cubic V3Sb(110) covered by orthorhombic Bi2Al4O9(100) by ML-r²SCAN+rVV10 (remark: this method failed a lab check) => interface separation energy 3.87 J/m^2
LiMg4S4Cl (I4/mmm, no. 139), (001)-oriented surface by ML-r²SCAN => ionisation energy 5.77 eV